Calculated results with some random noise added

monoclinic HfO2 (P21/c), S on the O sublattice next to one O atom in an interstitial position by approximate HSE06 (remark: S_O–O_i(0) has rearranged away from the named sites) => binding energy of the complex formed via S_O(0) + O_i(0) → S_O–O_i(0) 2.06 eV
4H-SiC, Mg on Si's site next to Mg on Si's site by approximate HSE06 (remark: Mg_Si–Mg_Si can rearrange into a lower defect) => fixed-charge binding energy (q = -1) 0.11 eV
MgO (Fm-3m), Li_Mg-Na_Mg complex by approximate HSE06 => neutral-state association energy 0.76 eV
m-ZrO2, Ge substituting for Zr with Y at a site normally held by Zr as its nearest neighbour by approximate HSE06 => complex binding energy, Ge_Zr(0) + Y_Zr(-1) → Ge_Zr–Y_Zr(-1) 0.18 eV
anatase TiO2 (I41/amd), F in place of one O atom paired with a F atom occupying an O site by approximate HSE06 => binding energy (positive if they attract) (Fermi level at the conduction band's bottom) 0.3 eV
β-Ga2O3, Be_Ga-S_O pair by approximate HSE06 => binding energy (positive if they attract) (Be_Ga(-1) + S_O(+2) → Be_Ga–S_O(+1)) 1.59 eV
quartz (SiO2) (P3221), complex of magnesium at a silicon site and a V_O vacancy by approximate HSE06 => binding energy of the -2 complex 0.47 eV
zircon (ZrSiO4), one La atom in place of a host Zr atom and Al occupying one Si site side by side by approximate HSE06 (remark: the host may rearrange around Al_Si–La_Zr(+1)) => binding energy (positive if they attract) (Al_Si(+1) + La_Zr(0) → Al_Si–La_Zr(+1)) 0.59 eV
wurtzite GaN, first-neighbour pair formed by the C_Ga substitutional defect and In substituting for Ga by approximate HSE06 => binding energy for all-neutral constituents -0.15 eV
bixbyite In2O3, Al atom occupying an In site paired with Ga on the In site by approximate HSE06 => binding energy (positive if they attract) (Fermi level at the host's own trapped hole's level) 0.28 eV
zinc-blende AlAs (F-43m), complex of a H atom at an interstitial site and a H interstitial by approximate HSE06 => binding energy, neutral complex from neutral partners 3.67 eV
rutile GeO2 (P42/mnm), substitutional aluminum on the germanium sublattice paired with a nitrogen atom occupying an oxygen site by approximate HSE06 => reaction energy gain for Al_Ge(-1) + N_O(-1) → Al_Ge–N_O(-2) -1.02 eV
α-Al2O3 (R-3c), F replacing an O atom paired with substitutional Ti on the Al sublattice by approximate HSE06 => charge-conserving binding energy for F_O(+1) + Ti_Al(+1) → F_O–Ti_Al(+2) -0.68 eV
cuprite (Cu2O), Zn on Cu's site next to interstitial H by approximate HSE06 => binding energy of the neutral pair 0.84 eV
rhombohedral LaAlO3, Hf in place of one Al atom next to a N atom occupying an O site by approximate HSE06 => binding energy for E_F pinned at the conduction band's bottom 0.36 eV
HfZrO4 (Pc), Al on Hf's site next to F on O's site, an ordered alloy by approximate HSE06 => energy gain upon Al_Hf(-1) + F_O(+1) → Al_Hf–F_O(0) 0.44 eV
In0.5Ga0.5As, with In and Ga in alternate (001) planes (the real alloy is mostly random), 1NN complex of substitutional Be on the Ga site with a single Te atom replacing As by approximate HSE06 => complex binding energy, Be_Ga(-1) + Te_As(+1) → Be_Ga–Te_As(0) 0.39 eV
cubic CdTe, complex of In replacing a Cd atom and In replacing a Cd atom by approximate HSE06 => binding energy (positive if they attract) (between neutral defects) -0.49 eV
2H-MoS2, C_S-V_S complex by approximate HSE06 => binding energy at E_F = the conduction band's bottom 0.49 eV
cubic Sc2O3 (Ia-3), Mg on the Sc sublattice with the Sc vacancy as its nearest neighbour by approximate HSE06 => neutral-state association energy 1.2 eV
rutile SnO2, nearest-neighbor pair of a H_i interstitial and a N atom occupying an O site by approximate HSE06 => neutral binding energy 2.42 eV
diamond cubic Si (Fd-3m), Se_Si substitution next to a vacancy on the silicon site by approximate HSE06 (remark: the host may rearrange around v_Si(-2)) => complex binding energy with E_F at the conduction band's bottom 2.33 eV
Ge-I, B_Ge substitutional defect and an interstitial Li atom side by side by approximate HSE06 => binding energy (Fermi level at the conduction band's bottom) 0.49 eV
litharge-type SnO, Na-on-Sn substitution directly beside substitutional In on the Sn site by approximate HSE06 => E_B (neutral) 0.65 eV